Surrogate-model predictions

| crystal | functional | remark | result |
|---|---|---|---|
| Pd2B(010) (Pnnm) on a PdSb2(111) (Pa-3) substrate | estimated r²SCAN+rVV10 | - | ideal work of separation (W_sep) 2.4 J m-2 |
| Ru(10-11) (P63/mmc) on a LuMg(111) (Pm-3m) substrate | estimated r²SCAN+rVV10 | - | ideal work of separation (W_sep) 4 J m-2 |
| Ag2SiO3(010) (P212121) on a RbCl(110) (Fm-3m) substrate | estimated r²SCAN+rVV10 | - | ideal work of separation (W_sep) 0.6 J m-2 |
| Fm-3m KCl(100) on R-3m NaScO2(10-14) | estimated r²SCAN+rVV10 | - | ideal work of separation (W_sep) 0.3 J m-2 |
| Hf5Te4(110) (I4/m) on an AuI(001) (P42/ncm) substrate | estimated r²SCAN+rVV10 | this method failed a lab check: work of separation | ideal work of separation (W_sep) 0.4 J m-2 |
| CdS(0001)A (P63mc) on a Ba2NF(01-12) (R-3m) substrate | estimated r²SCAN+rVV10 | - | ideal work of separation (W_sep) 1 J m-2 |
| ScSi(010) (Cmcm) on a CoAl(110) (Pm-3m) substrate | estimated r²SCAN+rVV10 | - | ideal work of separation (W_sep) 2.8 J m-2 |
| Imma BaAg2(011) on P63/mmc TaS2(0001) | estimated r²SCAN+rVV10 | - | ideal work of separation (W_sep) 1.5 J m-2 |
| CuZn(110) bonded to PtCoO2(11−20) (delafossite structure) | estimated r²SCAN+rVV10 | this method has passed no lab check, and failed one on pairs that react | separation work 2.3 J m-2 |
| V3Ge(110) (Pm-3n) on a Co(10-10) (P63/mmc) substrate | estimated r²SCAN+rVV10 | - | ideal work of separation (W_sep) 4.6 J m-2 |
| NaH(100) (Fm-3m) on a Bi2MgO6(110) (P42/mnm) substrate | estimated r²SCAN+rVV10 | - | ideal work of separation (W_sep) 3.5 J m-2 |
| I4/mmm SrO2(001) on Fm-3m LiCl(100) | estimated r²SCAN+rVV10 | - | ideal work of separation (W_sep) 0.7 J m-2 |